Crystal, Space group, Theory, Conduction-band effective mass [m0]
monoclinic Zn₃Sr₂NaBrF₁₀, "P2₁/m, no. 11", ML-r²SCAN, 0.5
Ag2MgGeS4, I-42m, ML-r²SCAN+rVV10, 0.23
tetragonal ZrPbS₃, "P4mm, no. 99", ML-r²SCAN, 0.5
triclinic C₁₀H₂₁Br₂N₃OPt, "P1̄, no. 2", ML-r²SCAN+rVV10, 5
La2Br5Cl, Pm, ML-r²SCAN+rVV10, 35
monoclinic Ca₃B₈P₁₄, "P2₁/c, no. 14", ML-r²SCAN, 0.9
orthorhombic CsHB₂F₈, "C222₁, no. 20", ML-r²SCAN, 0.7
NaYMnWO6, P21, ML-r²SCAN, 8
orthorhombic AlFe₃Ta₂Sb, "Pnma, no. 62", ML-r²SCAN+rVV10, 1.1
BaSrAuP, F-43m, "ML-HSE06 with spin-orbit coupling where it matters, over all directions", 0.19
triclinic GaMg₂LaO₅, "P1̄, no. 2", ML-r²SCAN, 0.4
Cs2NaTmF6, Fm-3m, ML-r²SCAN, 0.5
Ta2CoIrGe2, Pm, ML-r²SCAN, 0.7
trigonal AcLi₃P₂, "P3̄m1, no. 164", ML-r²SCAN, 0.4
Sr2Bi2ZnTi3O12, C2, ML-r²SCAN, 1.2
trigonal PtMgF₆, "P3̄1c, no. 163", ML-r²SCAN, 6